Calculated results with some random noise added

When a pair made of tin on the hafnium site and an oxygen-site vacancy (Sn_Hf–V_O) in m-HfO2 is calculated with approximate HSE06, the binding energy of the complex (Fermi level at the host's own trapped hole's level, positive if bound) is 0.07 eV.